Estimates for ideal, clean interfaces

crystal  functional  remark  work of separation W_sep [J m-2]
Sb2Te2Se (0001) with a ZrIr3 (111) overlayer  ML-predicted r2SCAN+rVV10  this method failed a lab check: work of separation  1.7
ZrMo2 (100) with a LaRh2 (100) overlayer  ML-predicted r2SCAN+rVV10  -  5.1
P-3m1 SiTe2(10-10) on P-6m2 ZrTe(11-20)  ML-predicted r2SCAN+rVV10  -  1.6
Pt (111) with an Ac (111) overlayer  ML-predicted r2SCAN+rVV10  -  4.2
B-ended W2B (001) with a NiAl (110) overlayer  ML-predicted r2SCAN+rVV10  this method has passed no lab check, and failed one on pairs that react  3.6
CuInSe2 (103) with a cubic GeTe (110) overlayer  ML-predicted r2SCAN+rVV10  -  0.6
LaInO3 (010) with a Cu (001) overlayer  ML-predicted r2SCAN+rVV10  this method failed a lab check: a work of adhesion's change between two substrates  2.1
Ag(111) on TiSi(210) (FeB structure)  ML-predicted r2SCAN+rVV10  this method has passed no lab check, and failed one on pairs that react  2